Values estimated by a neural network (not calculations).

Calculations on the (0 0 1) surface plane of triclinic Cu5Zn4Al [P-1] with ML-DFT-r2SCAN yield a WF of 4.6 eV.

Calculations on the (10-10) surface of LaAlTl3Bi2Te2Br11 [P63] with ML-r2SCAN+rVV10 yield a surface formation energy of 0.2 J/m2.

Calculations on neutral V_Sn in orthorhombic LaNiSn [Pnma] (at the Sn-rich extreme) with ML-DFT-r2SCAN yield a defect formation enthalpy ΔH_f of 2.7 eV.

Calculations on amorphous W87Y3Co7Zr3 with ML-DFT-r2SCAN (remark: a learned potential made the glass; the modulus is about 15% above a fully relaxed glass's) yield an E-modulus of 196 GPa.

With ML-DFT-r2SCAN, we obtain for orthorhombic CsKBeH4 [Cmcm] a hole mass of 1.7 m_e.

Calculations on F-43m ZnTe(110) on Fm-3m Ca(111) with ML-r2SCAN+rVV10 (remark: this method failed a lab check) yield a work of interfacial separation of 1.6 J/m2.

Calculations on SrPtGa2 [Cmcm] with ML-DFT-r2SCAN yield a modulus of rigidity (G) of 30 GPa.

With ML-DFT-r2SCAN, we obtain for Tl in Au at 900 K an intergranular segregation free energy of -0.4 eV.

Calculations on Ba7YTi6In4Ge2 [C2] with ML-DFT-r2SCAN yield a bare plasma frequency ω_pl of 1.1 eV.

With ML-DFT-r2SCAN, we obtain for the (0 0 1) surface plane of tetragonal Sr2RuO4 [I4/mmm] a WF of 2.3 eV.

With ML-DFT-r2SCAN, we obtain for the (0 1 1) surface plane of orthorhombic Ac2Ag14SnBi7Sb7S33 [Imma] an IP of 5.0 eV.

With ML-r2SCAN with HSE06's shift, we obtain for amorphous (ZrO2)0.646(HfO2)0.312(La2O3)0.042 (remark: a learned potential made the glass; this method failed a lab check) an estimated optical band gap (Tauc) of 5.2 eV.